crystal; space group; method; valence band DOS mass [m_e]
La8B8Te3S21; Pna21; ML-r²SCAN; 3.00
CaBe3Cd2O6; Pmm2; ML-r²SCAN; 3.28
Li12MoW2S10O5; I4; ML-r2SCAN+U; 3.56
NaZnFe2(AsO4)3; P-1; ML-r2SCAN+U; 8.1
K3AmSb2O6; P-3m1; ML-r²SCAN; 10.0
Ba3ZrTi2O9; C2/m; ML-r²SCAN; 5.4
BaPd2Se4; P21/m; ML-r2SCAN+rVV10; 3.05
Cs2LaPuSe4; P2/m; ML-r2SCAN+rVV10; 2.29
NaLaNd2Ge4O13; P2/m; ML-r²SCAN; 8.3
MnSn2F6; P-3m1; ML-r2SCAN+U; 6.5
SrB2S4; Cc; ML-r2SCAN+rVV10; 3.53
HgGa2S2; Pbca; ML-r2SCAN+rVV10; 1.35
Na6VHg2Cl15F3; P-1; ML-r2SCAN+U+rVV10; 7.0
Cu2TiH8; C2/m; ML-r2SCAN+rVV10; 2.16
Bi3ScTe2O12; C2/c; ML-r²SCAN; 5.0
MnV3O8; C2; ML-r2SCAN+U; 5.7
C16H13I2P; P-1; ML-r2SCAN+rVV10; 6.7
Rb2CaHF3; Immm; ML-r²SCAN; 7.0
Na4MgSi2Se6; C2; ML-r²SCAN; 5.5
MoHg(CO3)2; C2/c; ML-r²SCAN; 5.9
Gd3Y3PaTaO14; P1; ML-r²SCAN; 4.8
C7H3OAuF2; P-1; ML-r2SCAN+rVV10; 5.4
CsSrYTl18I3Cl21; P312; ML-r2SCAN+rVV10; 1.94
CoF2 (cobalt fluoride); Pbcn; ML-r2SCAN+U; 16.3
Lu6NiBr10; P-1; ML-r2SCAN+rVV10; 2.62
CaMnFe4O8; F-43m; ML-r2SCAN+U; 4.4
BaMo3S6; Amm2; ML-r²SCAN; 1.74
YAgSnCl6; P-31c; ML-r2SCAN+rVV10; 2.33
SnF4 (tin(IV) fluoride); F-43m; ML-r2SCAN+rVV10; 21.0
Mg4SeF6; P63mc; ML-r²SCAN; 9.9
AgMo2SbO8; P-1; ML-r²SCAN; 4.8
CaPb2MnS5; I4/mcm; ML-r²SCAN; 1.84